The following values are all machine-learning estimates of the named functional's results, rather than calculations or measurements. Some random noise has been added.

Our surrogate HSE06 estimate of the binding energy (cost of moving the two defects far apart, all species neutral) for one In atom in place of a host Ti atom and a single Ni atom replacing Ti in adjacent positions in the SrTiO3 (I4/mcm) lattice is about 0.50 eV.
If you need the relaxed work of separation (impurity left on the energetically preferred surface) for the Al3Sc(111)/VSi-ended A15-type V3Si(001) boundary decorated with O at 9.9 atoms per nm² (remark: not checked against measurements), surrogate r2SCAN gives 1.21 J/m2.
[surrogate r2SCAN] The dopant segregation energy for a substitutional P atom at the interface between CuS2 and Si(001) (remark: an idealized interface) is -0.80 eV.
The short answer is that the surrogate r2SCAN solute segregation energy (energy with the dopant at its preferred interface site less that with it in the semiconductor) for the Sn-on-Si substitution at the interface of Si(001) with an overlayer of V2C (remark: an idealized interface) is about -0.41 eV.
If surrogate HSE06 is used for one Co atom adsorbed on the sheet with H occupying one S site as its nearest neighbour in monolayer MoS2 (remark: all defects neutral), the resulting pair binding energy is about 2.0 eV.
[surrogate r2SCAN] The segregation energy per dopant atom for the C_i defect at an interface site in the amorphous Al2Si2O7/Ge(001) stack (remark: an idealized interface; a learned potential made the glass) is -2.75 eV.
With the surrogate HSE06 functional, the pair binding strength (energy by which the neutral pair lies below its separate neutral constituents) for a pair of adjacent defects in germanium comprising interstitial Ru and a single Na interstitial works out to 1.4 eV.
The entry for Sr(001)/SnO(001) (litharge structure) with Si at a dose of 3.5e14 cm^-2 between film and substrate (remark: not checked against measurements) records the surrogate r2SCAN relaxed separation work as 0.5 J/m².
Result for the nearest-neighbour pair of Sb on the O sublattice and an interstitial Cr atom in SiO2 (P3221) (remark: all defects neutral), surrogate HSE06 level, pairwise binding energy: 4.17 eV.
Within surrogate r2SCAN+rVV10, the work of separation for Os(0001) on GeO2(110) (rutile structure) with 8.4 S atoms per square nanometre where the two meet (remark: this method failed a lab check: a work of adhesion's change between two substrates) comes to 0.5 J/m2.
Within surrogate r2SCAN, the impurity-modified work of separation for SrF2(111) (fluorite structure) coated with Au(111), with Cl impurities at 2.0e14 cm⁻² at the boundary (remark: not checked against measurements) comes to 0.01 J/m2.
In the surrogate r2SCAN description of Rh2Ge on SiGe(001) with a single S interstitial at the interface (remark: an idealized interface), the interface segregation energy (referenced to the dopant inside the semiconductor, negative if the best interface site attracts it) is -2.7 eV.
Turning to the Ce(111)/α-MoB-type MoB(110) interface with B at a coverage of 0.38 ML (remark: not checked against measurements), the surrogate r2SCAN work of separation (relaxed, with the impurity staying on whichever surface gives the lower energy) amounts to 3.7 J/m2.
As for Pt3Sn(111) deposited over an amount of N equivalent to 0.12 ML on MgF2(101) (rutile structure) (remark: not checked against measurements), the work of separation (relaxed separated slabs minus the joined interface, per unit area, with the impurity on its preferred side) with surrogate r2SCAN comes out at about 0.20 J/m2.
The surrogate HSE06 complex binding energy (sum of the two neutral formation energies minus that of the neutral pair) for one S atom in an interstitial position directly beside one vanadium atom in an interstitial position in α-Al2O3 is 4.86 eV.
We consider TiAl(101) bonded to polar orthorhombic hafnia-type HfO2(210) with H at a coverage of 0.19 ML in between (remark: this method failed a lab check: a work of adhesion's change between two substrates), for which the surrogate r2SCAN+rVV10 relaxed work of adhesion is about 1.8 J/m².
Here the dopant segregation energy for a single W interstitial at the buried interface of amorphous Sc2O3-covered Si3Ge(001) (remark: an idealized interface; a learned potential made the glass) is given by surrogate r2SCAN as -0.4 eV.
Surrogate r2SCAN | C at an interstitial site in the interfacial region of TiSb (relaxed from COD 1531830)/SiGe(001) (remark: an idealized interface) | solute segregation energy (energy with the dopant at its preferred interface site less that with it in the semiconductor) | about -3.6 eV
